Machine-learning estimates, not calculations

We ran surrogate r²SCAN+rVV10 on FeCo (110) deposited on SrNbO₃ (100) and found that its work of separation per unit area is 2.92 J/m^2.
We ran surrogate r²SCAN+rVV10 on Al3Sc(111) on Sr-ended SrMoO3(001) (cubic perovskite structure) (remark: this method has passed no lab check, and failed one on pairs that react) and found that its interface separation energy is 1.04 J/m^2.